Q: What does ML-r2SCAN meta-GGA give for InP(100) surface (Pa-3)?
A: The mean in-plane tensile surface stress is 0.20 N/m.

Task: estimate the ML-r2SCAN meta-GGA result for FeCo$_{2}$Ge(110) surface (Fm-3m).
Answer: mean in-plane tensile surface stress 3.66 N/m

Q: What does ML-r2SCAN+U give for the (111) surface of Ba2Co3AsS4O22 (C2/c)?
A: The mean in-plane tensile surface stress is 0.36 N/m.

Q: What does ML-r2SCAN meta-GGA give for AgInBeMgSe$_{4}$(10-11) surface (R-3m)?
A: The mean in-plane tensile surface stress is -0.08 N/m.